Please note that all values here are machine-learned estimates of the indicated method's results, not actual calculations or measurements. Some random noise has been added.

Based on surrogate HSE06, the binding energy (neutral pair from neutral constituents, energy cost of separating the pair) for the S–vacancy complex (Sᵢ–Vac_Hf) in monoclinic HfO₂ is estimated at about 8.7 eV.
For a nickel atom occupying a molybdenum lattice site next to an iron atom occupying a molybdenum lattice site (Ni_Mo–Fe_Mo) in 2H-MoS2 (P63/mmc), surrogate HSE06 gives the binding energy (positive if they attract) (between neutral defects) as 0.77 eV.
Property: Eb for neutral defects (isolated defects minus complex); system: the Sn–F complex (Sn_Ga–F_P) in GaP; surrogate HSE06 value: about 1.1 eV.
For monolayer MoSe2 containing a single manganese atom replacing Mo and germanium occupying one Mo site as nearest neighbours (remark: all defects neutral), surrogate HSE06 gives the defect-defect binding energy as 1.3 eV.
Density functional theory with surrogate HSE06 puts the E<sub>b</sub> for neutral pair from neutral constituents (positive means attraction) for interstitial Al next to interstitial Mo in ceria (CeO2) (Fm-3m) at about 0.4 eV.
According to surrogate HSE06, the pairing energy (neutral pair from neutral constituents, energy released on pairing) for Ge on W's site next to Si on Se's site in 2H-WSe2 (P63/mmc) equals 0.87 eV.
What does surrogate HSE06 give for the association energy for neutral defects (> 0 is attractive) of B on Ce's site next to interstitial O in ceria (CeO2) (Fm-3m)? 0.1 eV.
For a defect pair of interstitial Pt and interstitial Co in 4H-SiC, the binding energy for neutral defects (energy released on pairing) expected from surrogate HSE06 is 2.43 eV.
For a nearest-neighbor Bi_O–H_O pair in hexagonal La2O3, surrogate HSE06 gives the pair binding energy (neutral defects, positive means attraction) as 0.8 eV.
In the case of Ru on Si's site next to interstitial Ru in Si2N2O (Cmc21), the E_b (isolated defects minus complex) for neutral defects from surrogate HSE06 is 5.7 eV.
We report the surrogate HSE06 binding energy (energy cost of separating the pair) for neutral pair from neutral constituents for interstitial N next to interstitial Zn in hexagonal La2O3 (P-3m1) as 4.1 eV.
When a niobium–zinc defect pair (Nb_Al–Znᵢ) in theta-Al₂O₃ is treated with surrogate HSE06, the binding energy (positive if they attract) (between neutral defects) is about 0.27 eV.
Based on surrogate HSE06, the binding energy (positive if they attract) (between neutral defects) for a nearest-neighbor Ti$_\text{i}$–Cl$_\text{O}$ pair in sinoite (disilicon dinitride oxide) is estimated at about -0.3 eV.
For a system consisting of B_Ti-Nb_i in anatase TiO2, the surrogate HSE06 pairing energy for neutral pair from neutral constituents (positive means attraction) is 5.0 eV.
If surrogate HSE06 is used for a substitutional Cr impurity at the In site neighboring the Ta interstitial in CuAu-I ordered InGaAs2 (an ordered alloy), the resulting binding energy (positive if they attract) (between neutral defects) is 1.54 eV.
Surrogate HSE06 pair binding energy (energy cost of separating the pair) for neutral defects for the nitrogen-yttrium pair (N_O–Y_Sr) in antiferrodistortive TiSrO3: 2.5 eV.
For reference, the surrogate HSE06 E_bind (neutral pair from neutral constituents, positive if bound) for an interstitial Zn atom complexed with an Al-for-Ga substitution in GaP is about 0.8 eV.
Evaluating the E_bind for neutral defects (positive means attraction) for the (As_B–Se_N) defect complex in hexagonal boron nitride with surrogate HSE06 gives 2.06 eV.
